Approximate values from a learned model for possibly hypothetical materials (not first-principles results)

With ML-HSE06, we obtain for Ca3Cd3Sn2Cl4 (I-42m) a predicted energy band gap of 0.63 eV. Calculations on amorphous SiO2/HfO2 with a mixed-oxide dipole layer (50% Y, 50% Ti) with ML-r2SCAN (remark: a learned potential made the glass; this method failed a lab check; the HfO2 is largely crystalline) yield a gate threshold voltage shift of -0.188 V.